Properties predicted by machine learning for known or invented materials

ML-r²SCAN predicts that rhombohedral BaLaCa₂Cu₄ (R-3m) has a cohesive energy (E_coh) of 3.24 eV atom⁻¹. ML-r²SCAN gives orthorhombic Ba₃Pd₄Bi₄ (Immm) a cohesive energy (E_coh) of 3.69 eV atom⁻¹. ML-r²SCAN predicts that cubic SnRh₄Pt (Fm-3m) has a cohesive energy (E_coh) of 5.27 eV atom⁻¹. ML-r2SCAN+rVV10 gives Ba2La3In12Bi14 (R3m) a cohesive energy (E_coh) of 3.16 eV atom⁻¹. ML-r²SCAN predicts that monoclinic ordered KAgAs₁.₅P₁.₅ (C2) has a cohesive energy (E_coh) of 2.91 eV atom⁻¹. ML-r2SCAN+rVV10 predicts that monoclinic Y₂CrBBi (P2) has a cohesive energy (E_coh) of 4.81 eV atom⁻¹. ML-r²SCAN gives U2Fe3IrB4 (P-4m2) a cohesive energy (E_coh) of 6.08 eV atom⁻¹. ML-r²SCAN gives Fe6Ni16Si7 (Fm-3m) a cohesive energy (E_coh) of 5.01 eV atom⁻¹. ML-r²SCAN predicts that TiNi3S (I4/mmm) has a cohesive energy (E_coh) of 4.82 eV atom⁻¹. ML-r²SCAN predicts that tetragonal GdIn (P4/mmm) has a cohesive energy (E_coh) of 3.78 eV atom⁻¹. ML-r²SCAN predicts that rhombohedral NaPbBi₇Si₆O₂₄ (R32) has a cohesive energy (E_coh) of 5.16 eV atom⁻¹. ML-r²SCAN predicts that HfVNb4Si6Np5Te (R3m) has a cohesive energy (E_coh) of 5.66 eV atom⁻¹. ML-r²SCAN predicts that Ti3Zn6GaFe (R3) has a cohesive energy (E_coh) of 2.98 eV atom⁻¹. ML-r²SCAN gives BaRuSc12 (Fm-3c) a cohesive energy (E_coh) of 4.07 eV atom⁻¹. ML-r2SCAN+rVV10 predicts that orthorhombic In₂TiO₂ (Pbcm) has a cohesive energy (E_coh) of 5.06 eV atom⁻¹. ML-r²SCAN gives triclinic Y₂Co₂Ni₃Hg₂Pt₃ (P-1) a cohesive energy (E_coh) of 4.57 eV atom⁻¹. ML-r²SCAN gives tetragonal Mg₁₅Al₈Ga₁₂Au₄ (I-4) a cohesive energy (E_coh) of 2.77 eV atom⁻¹. ML-r²SCAN predicts that tetragonal Al₂ScIn₃ (P4/mmm) has a cohesive energy (E_coh) of 3.18 eV atom⁻¹. ML-r²SCAN gives Pb2Hg4O(NO3)6 (Fd-3m) a cohesive energy (E_coh) of 3.37 eV atom⁻¹. ML-r²SCAN predicts that rhombohedral Ta₂Nb₂Hf₃ (R-3m) has a cohesive energy (E_coh) of 6.79 eV atom⁻¹. ML-r2SCAN+rVV10 predicts that monoclinic C₁₂H₁₉Cl₃O₂ (P2₁) has a cohesive energy (E_coh) of 4.35 eV atom⁻¹. ML-r²SCAN gives YSc2Mg8 (P63mc) a cohesive energy (E_coh) of 2.38 eV atom⁻¹. ML-r²SCAN gives tetragonal Y₂Ni₂Pd₅Zn (P4/mbm) a cohesive energy (E_coh) of 4.58 eV atom⁻¹. ML-r²SCAN predicts that TiV3W2 (P-3m1) has a cohesive energy (E_coh) of 5.86 eV atom⁻¹.